Properties predicted by machine learning (not first-principles results).

When amorphous Ti78Pb22 oxide is calculated with ML-r²SCAN+rVV10 (remark: a learned potential made the glass), the Young's modulus is 87 GPa.
When Pnma SrHfO3(010) with a Pn-3m SiC2N4(100) overlayer is calculated with ML-r²SCAN+rVV10 (remark: this method failed a lab check), the work of separation is 1.51 J/m².
When Ag7Mg2Sb2Zn (#65) is calculated with ML-r2SCAN, the formation energy is -0.07 eV per atom.
We ran ML-r2SCAN on a GeNb4S4(100) slab (#140) and found that its surface energy is 0.03 J/m².
We ran an ML model of an optimally tuned hybrid with spin-orbit coupling on O5PPa (#15) and found that its predicted band gap is 6.28 eV.
When Fm-3m ThO2(110) on Pnma NdGaO3(001) is calculated with ML-r²SCAN+rVV10 with HSE06 band edges (remark: 4f levels left out), the valence offset (film less substrate) is 0.19 eV.
We ran ML-r2SCAN on a crystalline TaTiC2 electrode on a-Al2O3 (remark: a learned potential made the glass; this method failed a lab check) and found that its effective work function is 3.95 eV.
We ran ML-r2SCAN on CsHf2Zn (R-3m) and found that its predicted band gap is 0.00 eV.
When Na3In3Te2O4 (I-42d) is calculated with ML-HSE06, the formation energy is -1.24 eV per atom.
When an Al2Se2Te(023) slab (#36) is calculated with ML-r²SCAN+rVV10, the ionization energy is 5.93 eV.
We ran ML-r2SCAN on non-crystalline Si–Mg–La–O (21.4 at.% Si, 12.2 at.% Mg, 4.6 at.% La and 61.8 at.% O) (remark: a learned potential made the glass) and found that its formation energy is -3.04 eV/atom.
When F-site Se in CuFSSr (#129) is calculated with ML-HSE06 (remark: further charges may be stable), the transition level above valence band (0/-1) is 0.26 eV.
We ran ML-r2SCAN on non-crystalline Si–Al–Mg–P–O (22.3 at.% Si, 8.8 at.% Al, 2.5 at.% Mg, 1.8 at.% P and 64.7 at.% O) (remark: a learned potential made the glass) and found that its static dielectric constant is 4.82.
We ran ML-HSE06 on the (001) surface of PbGa2(P2O7)2 (P-1) (from the bulk band edges) and found that its ionization energy is 8.24 eV.
We ran an ML model of a learned potential on amorphous Ga86Sr11Ti3 oxide and found that its density is 4.25 g/cm³.
We ran ML-r2SCAN on a crystalline PbRe electrode on a-HfSiO4 (remark: a learned potential made the glass) and found that its unrelaxed work of separation is 0.27 J/m².
When Eu2InO7Sb (#8) is calculated with ML-r2SCAN, the shear modulus is 74 GPa.
We ran ML-r2SCAN on amorphous Si70Y25Hf5 oxynitride with 22% N (remark: a learned potential made the glass) and found that its static dielectric constant is 9.1.
We ran ML-r2SCAN on F10MgTe2 (#72) and found that its electronic permittivity by r2SCAN is 2.39.
When non-crystalline FeB (atomic ratio Fe:B = 55:45) is calculated with ML-r2SCAN (remark: a learned potential made the glass), the density is 6.77 g/cm³.
We ran ML-r2SCAN on Bi2Mg3Ru2Zn3 (#63) and found that its predicted band gap is 0.00 eV.
When InP2Y (#156) is calculated with ML-r2SCAN, the mean lattice thermal conductivity with one isotope of each element at 300 K by the Boltzmann equation in r2SCAN is 9.1 W/(m K).
When Bi2CoSi2 (C2/m) is calculated with ML-r2SCAN, the formation energy is 0.04 eV per atom.
We ran ML-r2SCAN on C14H14IN3O2 (#2) and found that its shear modulus is 4.65 GPa.
When CoFrHoSe3 (#7) is calculated with ML-r²SCAN+rVV10 and PBEsol+U, the static dielectric constant is 12.5.
When Cr5Mg2MoO16 (#12) is calculated with ML-r²SCAN+U, the electron effective mass is 9.6 electron masses.
We ran ML-r²SCAN+rVV10 on the (110) surface of AgAt (F-43m) and found that its surface energy is 0.19 J/m².
We ran ML-r²SCAN+rVV10 with HSE06 band edges on Ge-site Sb in Ge8SeTe7 (#160) (in the growth environment that most promotes this defect) (remark: further charges may be stable) and found that its formation energy with Fermi level in mid gap is 0.60 eV.
When AlGaS4Zn (#82) is calculated with ML-r2SCAN, the electronic permittivity is 5.05.
When a Cl4Na2Pt(100) slab (#130) (from the bulk band edges) is calculated with ML-HSE06, the ionization energy is 5.78 eV.
When a crystalline Ti3AlC4 electrode on a-ZrO2, interfacial oxygen 2 nm⁻² is calculated with ML-r2SCAN (remark: a learned potential made the glass; this method failed a lab check), the effective work function is 3.54 eV.
We ran ML-r2SCAN on Cu3Nb4Pt4Ta (#2) and found that its phonon-limited resistivity at 300 K is 31.9 μΩ cm.